Within ML-DFT-r2SCAN, Tc2MnTi2SrBa4O14 (#8) is found to have an estimated band gap of 0.67 eV.